Estimates for ideal, clean interfaces

crystal & method & remark & work of separation [J/m²] \\
\hline
cubic ScS(100) grown on hexagonal AlN(11-20) & ML-r²SCAN+rVV10 & this method failed a lab check: work of separation & 2.36 \\
cubic Co$_{2}$FeAl(100) grown on orthorhombic ThS$_{2}$(100) & ML-r²SCAN+rVV10 & this method failed a lab check: work of separation & 2.47 \\
tetragonal CoPt(001) grown on hexagonal PtSb(10-10) & ML-r²SCAN+rVV10 & - & 2.7 \\
cubic AlAs(110) grown on cubic OsSi(100) & ML-r²SCAN+rVV10 & - & 2.21 \\
hexagonal V$_{2}$GaC(0001) grown on hexagonal MoC(10-11) & ML-r²SCAN+rVV10 & - & 4.89 \\
cubic LaTe(100) grown on tetragonal TiSb$_{2}$(101) & ML-r²SCAN+rVV10 & - & 1.22 \\
hexagonal NiAs(10-10) grown on tetragonal AgAlSe$_{2}$(101) & ML-r²SCAN+rVV10 & this method failed a lab check: work of separation & 0.62 \\
trigonal Sc$_{2}$C(0001) grown on cubic InAs(110) & ML-r²SCAN+rVV10 & this method failed a lab check: work of separation & 2.2 \\